Estimates for ideal, clean interfaces

crystal; functional; remark; work of separation [J/m²]
HfTe₃(001) on a V(110) substrate; ML-estimated r2SCAN+rVV10; -; 2.32
Pbcn FeAl3Si2(001) on P4/mmm CuAu(101); ML-estimated r2SCAN+rVV10; -; 2.86
interface between Ni(001) and rock salt-type SrO(110); ML-estimated r2SCAN+rVV10; this method failed a lab check: a work of adhesion's change between two substrates; 1.75
Cmcm SrSn(010) on Fm-3m CoSi2(111); ML-estimated r2SCAN+rVV10; -; 1.45
LaRu₂(111) on a Zr₃O(0001) substrate; ML-estimated r2SCAN+rVV10; -; 2.83
P4/nmm AgLaOS(001) on P42/mnm GeO2(100); ML-estimated r2SCAN+rVV10; -; 0.59
Ni₃Ge(111) on an IrSi(101) substrate; ML-estimated r2SCAN+rVV10; -; 3.64
interface between Be(0001) and rock salt-type ZrN(001); ML-estimated r2SCAN+rVV10; this method has passed no lab check, and failed one on pairs that react; 2.28